Machine-learning estimates, not calculations

SiC, interstitial Mg, q = +2, 4H; ML-r2SCAN; long-range migration barrier 2.39 eV
wurtzite ZnO, Te_i, q = +2; ML-predicted r2SCAN; migration barrier 0.77 eV
silicon, Pt at a Si site paired with a Cl_i interstitial; ML-estimated HSE06; binding energy evaluated at mid-gap 0.96 eV
ZnSe (space group F-43m), diffusing P interstitials [+1], zinc-blende; ML-predicted HSE06; migration barrier 0.79 eV
Cu2O (space group Pn-3m), Zn atom at an interstitial site in charge state +2, cuprite; ML-estimated HSE06; long-range migration barrier 0.42 eV
bixbyite Sc2O3, complex of Re substituting for Sc and Si at a Sc site; estimated HSE06; binding energy (positive if they attract) (between neutral defects) 0.75 eV
zinc-blende SiGe (space group F-43m), I_Si-Mn_i pair, an ordered alloy; surrogate HSE06; binding energy (Fermi level at mid-gap) 0.41 eV
HfZrO4 (space group Pc), C at an O site paired with a Se atom occupying an O site, an ordered alloy; ML-HSE06; fixed-charge binding energy for C_O(+6) + Se_O(+2) → C_O–Se_O(+8) -0.62 eV
ferroelectric orthorhombic HfO2, one Si atom in place of a host Hf atom in the first coordination shell of C substituting for Hf; estimated HSE06; binding energy with the Fermi level at mid-gap 1.23 eV
wurtzite GaN, N interstitial immediately neighbouring one Sn atom in place of a host Ga atom; surrogate HSE06; binding energy (positive if they attract) (between neutral defects) 1.28 eV
anatase TiO2 (space group I41/amd), complex of Y in place of one Ti atom and a Cu atom at an interstitial site; ML-predicted HSE06; binding energy of the pair in charge state +2 0.16 eV
bixbyite In2O3, Y on In's site next to Zn on In's site; estimated HSE06; neutral binding energy 0.16 eV
θ-Al2O3, one F atom in place of a host O atom adjacent to an extra Cr atom between lattice sites; ML-estimated HSE06 (remark: shallow levels aren't counted); transition level above valence band (+2/+1) 3.96 eV
rock-salt MgO, substitutional tin on the magnesium sublattice next to a nickel atom at an interstitial site; ML-estimated HSE06; pair binding energy at total charge -2 0.92 eV
TiSi2 (space group Fddd), Mo migration by the vacancy mechanism, C54, on Si's site, paired with a vacancy of Si; ML-predicted r2SCAN; diffusion barrier 1.75 eV
LiTaO3 (space group R3c), vanadium migration by the interstitial mechanism, rhombohedral, charge +3; surrogate r2SCAN meta-GGA; migration barrier 2.2 eV